# Machine-learning estimates for possibly hypothetical materials (not first-principles results)

Q: What does ML-r2SCAN give for the (100) surface plane of Ti$_{2}$BiO (P2$_{1}$/m)?
A: The surface energy is 0.45 J/m².

Task: estimate the ML-r²SCAN+rVV10 result for LiInTeSe (Cc).
Answer: mean electron mass 0.241 electron masses

Task: estimate the ML-HSE06 result for KVTeO$_{6}$ (R3).
Answer: estimated band gap 3.33 eV

Q: What does ML-r²SCAN with HSE06 band edges give for a Zr$_{5}$Si$_{3}$/H-terminated diamond(111) Schottky junction (remark: this method failed a lab check)?
A: The electron barrier is 4.49 eV.

Q: What does ML-HSE06 give for orthorhombic carnegieite NaAlSiO$_{4}$?
A: The electronic permittivity is 2.27.

Q: What does ML-r2SCAN give for the Cu(Ga) alloy at 400 K?
A: The free energy of segregation to grain boundaries is -0.23 eV.

Task: estimate the ML-r2SCAN result for the (001) surface plane of Zn$_{4}$Hf$_{3}$O$_{10}$ (Pbca).
Answer: ionization potential 6.40 eV

Task: estimate the ML-r²SCAN+rVV10 result for In2WO6 (Pbcn).
Answer: energy of formation -2.11 eV per atom

Q: What does an ML model of a dielectric-dependent hybrid + SOC give for the SrZrO$_{3}$–SrSnO$_{3}$ heterointerface (substrate: KTaO$_{3}$(001)) (remark: this method failed a lab check)?
A: The electron barrier from the first layer into the second is -1.63 eV.

Q: What does ML-r2SCAN give for Ti$_{2}$AgMn$_{3}$ (P4/mmm)?
A: The estimated band gap is 0.00 eV.

Q: What does ML-r²SCAN+rVV10 give for CsScCl$_{2}$H$_{2}$ (P4/mmm)?
A: The mean electron mass is 0.95 electron masses.

Task: estimate the ML-r2SCAN result for a neutral vacant phosphorus site in Cu$_{3}$PTe$_{4}$ (I$\bar{4}$2m) (μ_P at the P-rich limit).
Answer: defect formation energy 1.14 eV

Task: estimate the ML-r²SCAN+rVV10 with HSE06 band edges result for P4/mmm MnIr(110) on P63/m Si3N4(0001) (remark: this method failed a lab check).
Answer: electron barrier 4.29 eV

Task: estimate the ML-r²SCAN+rVV10 result for Fm$\bar{3}$m Al(100)/I4/mmm Ca$_{2}$ZnN$_{2}$(001), fit 2 (remark: this method failed a lab check).
Answer: work of separation 1.13 J/m²

Q: What does ML-HSE06 give for the Ga_B defect in ZnB6N6 (P31m, No. 157) (remark: further charges may be stable)?
A: The transition level above valence band (+1/0) is 0.01 eV.

Q: What does ML-r²SCAN+U give for Ba8Mg7CoO24 (Cm) (remark: without LO-TO splitting)?
A: The top optical phonon is 799 cm⁻¹.

Task: estimate the ML-r2SCAN result for the (111) surface plane of NdTeF (P4/nmm) (from the bulk band edges) (remark: 4f levels left out).
Answer: ionization potential 4.42 eV

Q: What does ML-r²SCAN+rVV10 with HSE06 band edges give for a P4/nmm WO$_{3}$(001)/P2$_{1}$/c TaON(100) stack, fit 2?
A: The valence offset (film less substrate) is -1.33 eV.

Task: estimate the ML-r²SCAN+rVV10 result for amorphous Hf46Al44Si10 oxide (remark: a learned potential made the glass).
Answer: density 6.42 g/cm³

Q: What does ML-r²SCAN+rVV10 with HSE06 band edges give for a film of Ni(001) on AlN(11$\bar{2}$0)?
A: The electron barrier is 3.09 eV.

Q: What does ML-r2SCAN give for Pd$_{5}$Al (P$\bar{6}$2m)?
A: The plasma frequency is 4.58 eV.

Task: estimate the ML-r2SCAN result for BaCa2Zn4Sn (P4/nmm).
Answer: resistivity at 300 K 53 μΩ cm

Task: estimate the ML-r²SCAN+rVV10 with HSE06 band edges result for Cu(111) on ThO2(110) (fluorite structure).
Answer: electron barrier 3.35 eV

Task: estimate the ML-r2SCAN result for spinel Lu$_{2}$CdS$_{4}$ (at 300 kelvin).
Answer: isotopically pure lattice thermal conductivity 6.5 W/(m K)